Machine-learning estimates, not calculations

Within estimated r2SCAN+rVV10, orthorhombic ZrGe2 (010) on top of tetragonal Ba2OTe (001) (remark: this method failed a lab check: work of separation) is found to have a work of separation per unit area of 0.59 J/m^2.